ML estimates (not first-principles results).

Within ML-r2SCAN+rVV10, the (010) surface plane of MnGeS₃ in P2₁/c (from the bulk band edges) is found to have an ionization energy of 5.9 eV.